Surrogate-model predictions

We ran estimated HSE06 hybrid DFT on interstitial H next to interstitial Li in monoclinic HfO2 (space group P21/c) and found that its pairing energy for H_{i}⁻ + Li_{i}⁺ -> (H_{i}–Li_{i})⁰ (> 0 is attractive) is 0.6 eV.
We ran ML-predicted HSE06 hybrid DFT on a manganese–hafnium defect pair (MnGa–HfGa) in GaN and found that its pairing energy for EF at the CBM (> 0 is attractive) is 0.62 eV.
We ran ML-HSE06 hybrid DFT on a copper–bromine defect pair (Cu_{i}–Br_{O}) in α-Al2O3 (space group R-3c, rhombohedral) and found that its pairing energy for EF at the VBM (> 0 is attractive) is -0.99 eV.
We ran ML-HSE06 hybrid DFT on N on O's site next to Se on O's site in wurtzite ZnO (space group P63mc) and found that its pairing energy for EF at the CBM (> 0 is attractive) is -0.01 eV.
We ran ML-HSE06 hybrid DFT on a selenium–fluorine defect pair (SeAs–FAs) in GaAs and found that its pairing energy for neutral defects (> 0 is attractive) is 0.48 eV.
We ran estimated HSE06 hybrid DFT on an oxygen–beryllium defect pair (O_{i}–Be_{Ga}) in GaP and found that its pairing energy for EF at the VBM (> 0 is attractive) is 0.38 eV.
We ran ML-estimated HSE06 hybrid DFT on a copper–cadmium defect pair (Cu_{i}–Cd_{La}) in hexagonal La2O3 and found that its pairing energy for Cd_{La}⁻ + Cu_{i}⁻ -> (Cd_{La}–Cu_{i})²⁻ (> 0 is attractive) is 0.56 eV.
We ran surrogate HSE06 hybrid DFT on Sc on In's site next to interstitial Cl in bixbyite In2O3 (space group Ia-3) and found that its pairing energy for Sc_{In}⁰ + Cl_{i}⁺ -> (Sc_{In}–Cl_{i})⁺ (> 0 is attractive) is 0.36 eV.
When a hydrogen–potassium defect pair (H_{i}–K_{Sn}) in rutile SnO2 (space group P4_2/mnm, tetragonal) is calculated with ML-estimated HSE06 hybrid DFT, the pairing energy for neutral defects (> 0 is attractive) is 3.36 eV.
When a silicon–bromine defect pair (SiGe–BrO) in α-quartz GeO2 is calculated with surrogate HSE06 hybrid DFT, the pairing energy for neutral defects (> 0 is attractive) is -0.11 eV.
We ran ML-HSE06 hybrid DFT on Sn on Si's site next to a vacancy of Si in α-quartz SiO2 (space group P3221) and found that its pairing energy for Sn_{Si}⁰ + V_{Si}⁻ -> (Sn_{Si}–V_{Si})⁻ (> 0 is attractive) is 2.68 eV.
We ran estimated HSE06 hybrid DFT on a titanium–nickel defect pair (TiAl–NiAl) in AlN and found that its pairing energy for Ni_{Al}⁰ + Ti_{Al}⁺ -> (Ni_{Al}–Ti_{Al})⁺ (> 0 is attractive) is 0.01 eV.
We ran surrogate HSE06 hybrid DFT on In on Ga's site next to Sc on Ga's site in beta-Ga2O3 (space group C2/m) and found that its pairing energy for Fermi level at the host's own trapped hole's level (> 0 is attractive) is 0.01 eV.
When a carbon–arsenic defect pair (C_{i}–As_{W}) in 2H-WSe2 (space group P6_3/mmc, hexagonal) is calculated with ML-predicted HSE06 hybrid DFT, the pairing energy for As_{W}⁻ + C_{i}²⁺ -> (As_{W}–C_{i})⁺ (> 0 is attractive) is 1.64 eV.
We ran ML-HSE06 hybrid DFT on Sc on Al's site next to Sc on Al's site in zinc-blende AlAs (space group F-43m) and found that its pairing energy for EF at the CBM (> 0 is attractive) is 0.02 eV.
We ran surrogate HSE06 hybrid DFT on a sulfur–silver defect pair (SSi–AgSi) in Si and found that its pairing energy for Ag_{Si}⁻ + S_{Si}⁰ -> (Ag_{Si}–S_{Si})⁻ (> 0 is attractive) is 2.27 eV.